orthorhombic ordered LiZn0.5Cd0.5PO4 (Cmmm) by ML-HSE06 => estimated band gap 5.09 eV